compound, space group, method, enthalpy of formation [eV per atom]
monoclinic B6Br13C14Gd4La18, P2/m, ML-r2SCAN, -1.20
Ba8Zn12Ga4Ge12Pt3Rh, C2, ML-r2SCAN, -0.52
Sc2TiO5, P21/c, ML-r2SCAN, -3.64
monoclinic Ca3Pd2Si4, C2/m, ML-r2SCAN, -0.73
InNbS3, C2/m, ML-r2SCAN, -0.89
monoclinic I6Mn3Ni2Si4, C2/m, ML-r2SCAN, -0.43
triclinic AgAsO3, P-1, ML-r²SCAN+rVV10, -0.97
orthorhombic AgBiNY5, Fmmm, ML-PBEsol, -0.77
Li2Sr2US6, C2/m, ML-r²SCAN+rVV10, -1.79
Nb2Ru3S3O5, P4/mmm, ML-r²SCAN+rVV10, -1.55
Rb3NpF7, Cm, ML-r²SCAN+U, -3.50
monoclinic CaFeRhTe2Zr, C2/m, ML-r2SCAN, -0.84